- ZnScON (Pca2₁): ML-HSE06 with spin-orbit coupling where it matters, averaged at 300 K, over all directions average hole effective mass (HSE06) 1.4 mₑ
- Ag₂GeS₃ (Cmc2₁): ML-r2SCAN meta-GGA effective mass of a hole (m*h) 1.2 mₑ
- Cs₂Se₂O₅ (Cm): ML-r2SCAN+rVV10 effective mass of a hole (m*h) 5 mₑ
- Ba₄Ca₃H₁₂PdF₆ (P1̄): ML-r2SCAN meta-GGA effective mass of a hole (m*h) 1.7 mₑ
- Cr₂Ti₃V(PO₄)₆ (P1): ML-r2SCAN+U effective mass of a hole (m*h) 31 mₑ
- KGd₃O₂NBr₃ (Fmmm): ML-r2SCAN meta-GGA effective mass of a hole (m*h) 2.5 mₑ
- C₄H₅DyN₂O₇S (P2₁/c): ML-r2SCAN+rVV10 effective mass of a hole (m*h) 8 mₑ
- CsK₂GdSb₂ (P3̄m1): ML-r2SCAN meta-GGA effective mass of a hole (m*h) 0.8 mₑ
- Rb₂Y₂PaTe₆ (C2/m): ML-r2SCAN+rVV10 effective mass of a hole (m*h) 35 mₑ
- C₈H₁₀Cu₂I₃NO₂ (P1̄): ML-r2SCAN+rVV10 effective mass of a hole (m*h) 5 mₑ
- YWO₄ (C2/c): ML-r2SCAN+U effective mass of a hole (m*h) 6 mₑ
- Na₂CaCdBi₂ (Ibam): ML-r2SCAN+rVV10 effective mass of a hole (m*h) 0.4 mₑ
- Tl₂Ba₄O₆(GeO₃) (Cm): ML-r2SCAN meta-GGA effective mass of a hole (m*h) 3.2 mₑ
- K3W2Cl9 (P63/m): ML-r2SCAN+U+rVV10 effective mass of a hole (m*h) 5 mₑ
- AlSI (Pca21): ML-r2SCAN+rVV10 effective mass of a hole (m*h) 2.3 mₑ
- Ca₃BrCl₅ (Cmmm): ML-r2SCAN+rVV10 effective mass of a hole (m*h) 2.0 mₑ